Surrogate-model predictions for materials that may not exist.

In0.4375Al0.1875Ga0.375As–In0.6875Al0.125Ga0.1875As0.1875P0.8125 heterointerface, strained to InP (001); ML-HSE06 with spin–orbit coupling; estimated band gap Eg of In0.6875Al0.125Ga0.1875As0.1875P0.8125 1.40 eV
In0.4375Al0.5625As0.75Sb0.25–AlAs1−xSbx (x = 0.3125) heterointerface, strained to InAs0.3125P0.6875 (001); ML-HSE06 with spin–orbit coupling; estimated band gap Eg of AlAs0.6875Sb0.3125 1.43 eV
MgS1−xTex (x = 0.1875)–Cd0.9375Mg0.0625S0.9375Se0.0625 heterointerface, strained to InP (001); ML-HSE06 with spin–orbit coupling; estimated band gap Eg of Cd0.9375Mg0.0625S0.9375Se0.0625 2.18 eV
Cd0.4375Mg0.5625Se0.625Te0.375–In0.125Al0.875As0.1875Sb0.8125 heterointerface, strained to In0.125Ga0.875Sb (001); ML-HSE06 with spin–orbit coupling; estimated band gap Eg of In0.125Al0.875As0.1875Sb0.8125 1.45 eV
ZnTe–HgxZn1−xS (x = 0.375) heterointerface, strained to AlP0.625Sb0.375 (001); ML-HSE06 with spin–orbit coupling; estimated band gap Eg of Hg0.375Zn0.625S 1.76 eV
Si1−xGex (x = 0.53125)–Si1−xSnx (x = 0.0625) heterointerface, strained to Ge (001); ML-HSE06 with spin–orbit coupling; estimated band gap Eg of Si0.9375Sn0.0625 0.521 eV
In0.875Al0.0625Ga0.0625P–In0.875Ga0.125As0.8125Sb0.1875 heterointerface, strained to AlP0.0625Sb0.9375 (001); ML-HSE06 with spin–orbit coupling; estimated band gap Eg of In0.875Ga0.125As0.8125Sb0.1875 0.119 eV
In0.75Al0.25As0.75Sb0.25–Al0.625Ga0.375As0.375Sb0.625 heterointerface, strained to InAs0.875Sb0.125 (110); ML-HSE06 with spin–orbit coupling; estimated band gap Eg of Al0.625Ga0.375As0.375Sb0.625 0.99 eV
In0.25Al0.0625Ga0.6875P–AlAs1−xSbx (x = 0.4375) heterointerface, strained to InP (001); ML-HSE06 with spin–orbit coupling; estimated band gap Eg of AlAs0.5625Sb0.4375 1.54 eV
AlxGa1−xAs (x = 0.1875)–In0.625Al0.3125Ga0.0625As heterointerface, strained to GaAs (001); ML-HSE06 with spin–orbit coupling; estimated band gap Eg of In0.625Al0.3125Ga0.0625As 1.10 eV
In0.6875Al0.3125P/AlAs0.4375Sb0.5625 on InP(001); ML-HSE06 with spin–orbit coupling; estimated band gap Eg of AlAs0.4375Sb0.5625 1.48 eV
In0.1875Al0.0625Ga0.75As–In0.5Al0.5As0.625P0.375 heterointerface, strained to GaAs0.4375P0.5625 (001); ML-HSE06 with spin–orbit coupling; estimated band gap Eg of In0.5Al0.5As0.625P0.375 1.54 eV
In0.1875Al0.5625Ga0.25As–InxGa1−xAs (x = 0.625) heterointerface, strained to InAs (001); ML-HSE06 with spin–orbit coupling; estimated band gap Eg of In0.625Ga0.375As 0.299 eV
Si1−xSnx (x = 0.03125)–Ge heterointerface, strained to Si0.75Ge0.25 (001); ML-HSE06 with spin–orbit coupling; estimated band gap Eg of Ge 0.567 eV
Zn0.875Mg0.125S0.4375Se0.5625–Si1−xGex (x = 0.40625) heterointerface, strained to GaAs (001); ML-HSE06 with spin–orbit coupling; estimated band gap Eg of Si0.59375Ge0.40625 0.91 eV
Si0.46875Ge0.46875Sn0.0625/Si0.8125Ge0.1875 on Si0.75Ge0.25(001); ML-HSE06 with spin–orbit coupling; estimated band gap Eg of Si0.8125Ge0.1875 1.01 eV
In0.3125Al0.1875Ga0.5As0.3125P0.6875–InxAl1−xAs (x = 0.0625) heterointerface, strained to GaAs (110); ML-HSE06 with spin–orbit coupling; estimated band gap Eg of In0.0625Al0.9375As 1.88 eV
GaAs1−xPx (x = 0.25)–GaAs1−xSbx (x = 0.9375) heterointerface, strained to GaAs0.25P0.75 (001); ML-HSE06 with spin–orbit coupling; estimated band gap Eg of GaAs0.0625Sb0.9375 0.439 eV
Si1−xGex (x = 0.90625)–ZnSe heterointerface, strained to GaAs (001); ML-HSE06 with spin–orbit coupling; estimated band gap Eg of ZnSe 2.31 eV
InxAl1−xP (x = 0.625)–AlAs1−xSbx (x = 0.5625) heterointerface, strained to Al0.5Ga0.5P (110); ML-HSE06 with spin–orbit coupling; estimated band gap Eg of AlAs0.4375Sb0.5625 0.65 eV
In0.1875Al0.125Ga0.6875As0.4375P0.5625–MgS1−xSex (x = 0.0625) heterointerface, strained to InAs (001); ML-HSE06 with spin–orbit coupling; estimated band gap Eg of MgS0.9375Se0.0625 3.23 eV
Hg0.5Mg0.5Se0.125Te0.875–InxAl1−xSb (x = 0.8125) heterointerface, strained to InSb (110); ML-HSE06 with spin–orbit coupling; estimated band gap Eg of In0.8125Al0.1875Sb 0.293 eV
MgSe0.25Te0.75/MgSe0.75Te0.25 on CdTe(001); ML-HSE06 with spin–orbit coupling; estimated band gap Eg of MgSe0.75Te0.25 2.39 eV
Hg0.25Mg0.75S/MgS0.9375Se0.0625 on GaAs(110); ML-HSE06 with spin–orbit coupling; estimated band gap Eg of MgS0.9375Se0.0625 4.38 eV